* Fe0.62Ti0.16P0.22 metallic glass: ML-DFT (r2SCAN) (remark: a learned potential made the glass) density 6.50 g/cm³
* amorphous Y69Mg21Zr10 oxide: ML-r2SCAN+rVV10 (remark: a learned potential made the glass) density 4.85 g/cm³
* amorphous zirconium boron silicon oxynitride (B/(Zr+B+Si) = 0.41, Si/(Zr+B+Si) = 0.15, N/(N+O) = 0.46): ML-r2SCAN+rVV10 (remark: a learned potential made the glass) density 4.05 g/cm³
* amorphous silicon hafnium oxynitride (Hf/(Si+Hf) = 0.42, N/(N+O) = 0.58): ML-r2SCAN+rVV10 (remark: a learned potential made the glass) density 6.03 g/cm³
* amorphous Ni70La30 oxynitride with 38% N: ML-r2SCAN+rVV10 (remark: a learned potential made the glass) density 6.12 g/cm³
* a-Si0.56Zr0.29Al0.15O1.925: ML-r2SCAN+rVV10 (remark: a learned potential made the glass) density 3.19 g/cm³
* a-Ge0.13As0.47Te0.4: ML-r2SCAN+rVV10 (remark: a learned potential made the glass) density 5.19 g/cm³
* a-Sn0.82Nb0.11W0.07O2.13: ML-r2SCAN+rVV10 (remark: a learned potential made the glass) density 6.34 g/cm³
* a-As0.15Se0.85: ML-r2SCAN+rVV10 (remark: a learned potential made the glass) density 4.26 g/cm³
* a-Hf0.37Te0.37Se0.26: ML-r2SCAN+rVV10 (remark: a learned potential made the glass) density 8.26 g/cm³
* a-Ga0.26Ge0.14Se0.47S0.13: ML-r2SCAN+rVV10 (remark: a learned potential made the glass) density 4.41 g/cm³
* a-Ge0.44Te0.23S0.33: ML-r2SCAN+rVV10 (remark: a learned potential made the glass) density 4.33 g/cm³
* a-Si–Ga–O (31.1 at.% Si, 2.7 at.% Ga and 66.2 at.% O): ML-r2SCAN+rVV10 (remark: a learned potential made the glass) density 2.34 g/cm³
* a-Hf0.68Y0.17Al0.15O1.84: ML-r2SCAN+rVV10 (remark: a learned potential made the glass) density 8.06 g/cm³
* amorphous hafnium aluminum oxynitride (Al/(Hf+Al) = 0.49, N/(N+O) = 0.42): ML-r2SCAN+rVV10 (remark: a learned potential made the glass) density 7.16 g/cm³
* amorphous Ga60Ta25Al15 oxide: ML-r2SCAN+rVV10 (remark: a learned potential made the glass) density 5.77 g/cm³